Estimates, from a fitted model

For each compound: ML-estimated bandgap [eV]; ML-estimated low-frequency dielectric constant
orthorhombic K3Ga2P3 (space group Cmce, #64): 1.60 12
KYbO2: 4.47 13
orthorhombic OsIn3O8 (space group Pca2_1, #29): 1.31 20
PRbSe5Sn3: 1.54 29
Cd0.15Zn0.85Se: 2.44 9
Fe2.85Ni0.15AsSe4: 0.82 19
Y2MgNb2O9: 4.10 20
SrNa2GeSe4: 2.72 11
MnSnB1.5Al0.5O6: 3.38 10
RbCd(InO2)3: 2.77 13
Lu0.49Y0.51VO4: 3.65 11
Sc0.36Al0.64N: 4.51 17
Ag3SeH: 0.99 19
Sb1.97Au0.03Se3: 1.12 90
orthorhombic Mg2.97Zn0.03V2Te8 (space group Cmce, #64): 0.51 16
Ga0.91In0.09Se: 1.98 10
Bi1.83Sb0.17Te1.7Se1.3: 0.24 120
CuSFeO4: 2.81 8
In0.7Al0.3Te: 0.61 25
Nd3MnFeS7: 1.12 19
FeSeBr0.92Cl0.08: 1.35 9
tetragonal In0.75V0.25GaCu2Te4 (space group I-42d, #122): 1.04 13
LaCsSe2: 3.20 11
Na14Zr3Nb2N12: 2.39 13
MnP0.9As0.1S3: 2.84 9
EuCdSiS4: 2.64 10
Cu0.48Fe0.02GeCo1.75S4: 1.03 14
RbAl2AgSe4: 2.52 8
Cd0.53Hg1.47ZnTe3: 0.64 15
Ga0.2B0.8N: 5.50 8
K2MgSiO4: 6.09 7.4
C3N3.85Bi0.15: 3.27 6.1